ML estimates for real and hypothetical materials

Calculations on P4/nmm PrSF(001)/Pbca ZnAs(001) with ML-r2SCAN+rVV10 with HSE06 band edges (remark: 4f levels left out) yield a conduction offset (film less substrate) of -1.0 eV.
Calculations on F4̄3m CdSe(110)/P6₃/mmc MoSe₂(0001) with ML-r2SCAN+rVV10 with HSE06 band edges yield a conduction offset (film less substrate) of -0.7 eV.